Estimated by a model fitted to DFT

surrogate HSE06 predicts that the O monovacancy directly beside the Ni interstitial in monoclinic HfO2 (remark: shallow levels aren't counted) has a +1/0 thermodynamic level (from VBM) of 3.91 eV.